Estimated by a model fitted to DFT

ML-estimated r2SCAN+rVV10 gives the cubic AlP(100)/orthorhombic Bi₂MoO₆(100) interface an ideal work of separation of 1.66 J/m2.

ML-estimated r2SCAN+rVV10 gives the tetragonal Zr₂Ni(101)/monoclinic BaBiO₃(111) interface (remark: this method failed a lab check: work of separation) an ideal work of separation of 4.19 J/m2.

ML-estimated r2SCAN+rVV10 predicts that the γ-Sr₂GeSe₄(010)/cubic PbSe(110) interface has an ideal work of separation of 0.64 J/m2.

ML-estimated r2SCAN+rVV10 gives the hexagonal YSF(101̄0)/tetragonal BaTiO₃(100) interface an ideal work of separation of 0.53 J/m2.

ML-estimated r2SCAN+rVV10 gives the hexagonal NbAu₂(101̄0)/trigonal BaMg₂Sb₂(101̄1) interface (remark: this method failed a lab check: work of separation) an ideal work of separation of 1.95 J/m2.

ML-estimated r2SCAN+rVV10 predicts that Ima2 Ca2Al2O5(010) on Pm-3m K3OI(110) has an ideal work of separation of 0.87 J/m2.

ML-estimated r2SCAN+rVV10 predicts that R-3m As(0001) on Cmc21 WP2(010) has an ideal work of separation of 0.44 J/m2.

ML-estimated r2SCAN+rVV10 predicts that the tetragonal NbRu(110)/tetragonal NbAs(001) interface has an ideal work of separation of 5.07 J/m2.

ML-estimated r2SCAN+rVV10 predicts that the orthorhombic GdScO₃(100)/antifluorite Na₂O(110) interface has an ideal work of separation of 1.48 J/m2.

ML-estimated r2SCAN+rVV10 gives CrB-type TaB(111) covered by Pt₃Sn(111) (remark: this method has passed no lab check, and failed one on pairs that react) an ideal work of separation of 3.9 J/m2.

ML-estimated r2SCAN+rVV10 gives the rhombohedral PdCoO₂(011̄5)/rhombohedral Ba₂PCl(0001) interface (remark: this method failed a lab check: work of separation) an ideal work of separation of 0.75 J/m2.

ML-estimated r2SCAN+rVV10 predicts that the cubic ZnSe(110)/orthorhombic MoO₃(100) interface has an ideal work of separation of 0.28 J/m2.

ML-estimated r2SCAN+rVV10 predicts that Cmc21 MoP2(111) on Pmmn Cu3Al(100) has an ideal work of separation of 2.6 J/m2.

ML-estimated r2SCAN+rVV10 predicts that P63/mmc Ho(10-11) on P6/mmm NbB2(0001) has an ideal work of separation of 4.26 J/m2.

ML-estimated r2SCAN+rVV10 predicts that the delafossite PtCoO₂(0001)/face-centered cubic Pb(111) interface has an ideal work of separation of 3.82 J/m2.

ML-estimated r2SCAN+rVV10 gives the H-phase Ti₂AlN(0001)/orthorhombic perovskite NaMgF₃(001) interface (remark: this method failed a lab check: work of separation) an ideal work of separation of 1.11 J/m2.